Estimated by a model fitted to DFT

formula, system, method, remark, +4/+3 transition level relative to the CBM (downward) [eV]
ferroelectric orthorhombic HfO2, Mo_Hf-V_O complex, ML-predicted HSE06, shallow levels aren't counted, 3.73